Estimates for ideal, clean interfaces

When a BaO2H2(001)/YF3(101) stack is calculated with ML-estimated r²SCAN+rVV10, the ideal work of separation is 0.89 J/m2.